Estimated by a model fitted to DFT

- C-type Y2O3, Ga on Y's site next to a vacancy of O: ML-HSE06 (remark: shallow levels aren't counted) depth of the -1/-2 level below the CBM 0.56 eV
- B1 MgO, one Fe atom in place of a host Mg atom and one Cu atom in place of a host Mg atom on neighbouring sites: ML-estimated HSE06 (remark: shallow levels aren't counted) 0/-1 transition level relative to the CBM (downward) 2.6 eV